Estimates for ideal, clean interfaces

formula, functional, remark, result
cubic Au(110) with a tetragonal Ti5Se4(100) overlayer, ML-predicted r2SCAN+rVV10, -, interface separation energy 1.3 J m-2
cubic ThTe(110) with a hexagonal HfB2(0001) overlayer, ML-predicted r2SCAN+rVV10, -, interface separation energy 3.27 J m-2
cubic LaPd3(100) with a cubic Au(100) overlayer, ML-predicted r2SCAN+rVV10, -, interface separation energy 3.4 J m-2
Fm-3m NdSe(100) on Fm-3m PbTe(100), ML-predicted r2SCAN+rVV10, this method failed a lab check: work of separation, interface separation energy 0.74 J m-2
Ba(110) deposited on MoB2(01−12), ML-predicted r2SCAN+rVV10, "this method has passed no lab check, and failed one on pairs that react", work of interfacial separation per unit area 2.2 J m-2
rhombohedral RbIO3(11-20) with a tetragonal Nb5Ge3(110) overlayer, ML-predicted r2SCAN+rVV10, this method failed a lab check: work of separation, interface separation energy 3.27 J m-2
cubic BP(111)B with a monoclinic Ag2SiS3(10-1) overlayer, ML-predicted r2SCAN+rVV10, -, interface separation energy 0.92 J m-2
cubic OsSi(100) with a trigonal GeO2(01-11) overlayer, ML-predicted r2SCAN+rVV10, -, interface separation energy 2.53 J m-2
cubic GeTe(100) with a hexagonal MoP(10-10) overlayer, ML-predicted r2SCAN+rVV10, this method failed a lab check: work of separation, interface separation energy 1.09 J m-2
hexagonal Pt2Ge(10-11) with a cubic HoTl(110) overlayer, ML-predicted r2SCAN+rVV10, -, interface separation energy 3.39 J m-2
cubic Bi2Ru2O7(100) with an orthorhombic Nb3B4(001) overlayer, ML-predicted r2SCAN+rVV10, -, interface separation energy 4.2 J m-2
orthorhombic CuSbS2(001) with an orthorhombic Cu2CdSiS4(010) overlayer, ML-predicted r2SCAN+rVV10, -, interface separation energy 0.76 J m-2
P21/c Co2Al9(001) on F-43m GaP(100), ML-predicted r2SCAN+rVV10, this method failed a lab check: work of separation, interface separation energy 2.05 J m-2
Fddd BaAu2P4(001) on Pna21 CdP2(100), ML-predicted r2SCAN+rVV10, -, interface separation energy 1 J m-2
trigonal ZrS2(0001) with a rhombohedral Bi4Se3(0001) overlayer, ML-predicted r2SCAN+rVV10, this method failed a lab check: work of separation, interface separation energy 0.35 J m-2
P63/mmc Ru(0001) on C2/c Cu6Sn5(100), ML-predicted r2SCAN+rVV10, -, interface separation energy 3.29 J m-2
hexagonal LiPd(10-11) with a cubic Al(100) overlayer, ML-predicted r2SCAN+rVV10, -, interface separation energy 2.79 J m-2
C2/m Sr2Ru3O10(10-1) on P4/mmm CuAu(001), ML-predicted r2SCAN+rVV10, -, interface separation energy 2.49 J m-2
monoclinic ScAl3N4(010) [wurtzite (11-20)] with a tetragonal TiSb2(110) overlayer, ML-predicted r2SCAN+rVV10, this method failed a lab check: work of separation, interface separation energy 1.31 J m-2
tetragonal MgH2(110) with a tetragonal K2PdCl4(001) overlayer, ML-predicted r2SCAN+rVV10, -, interface separation energy 0.07 J m-2
Li(110) deposited on NiSi2(110), ML-predicted r2SCAN+rVV10, "this method has passed no lab check, and failed one on pairs that react", work of interfacial separation per unit area 2.03 J m-2
monoclinic TaTe2(20-1) with a hexagonal LaCu2(10-10) overlayer, ML-predicted r2SCAN+rVV10, -, interface separation energy 1.58 J m-2
orthorhombic LiC(011) with a SnSe(100) [Pnma] overlayer, ML-predicted r2SCAN+rVV10, -, interface separation energy 0.39 J m-2
tetragonal KAlF4(001) with a TiSi2(001) [Cmcm] overlayer, ML-predicted r2SCAN+rVV10, this method failed a lab check: work of separation, interface separation energy 0.16 J m-2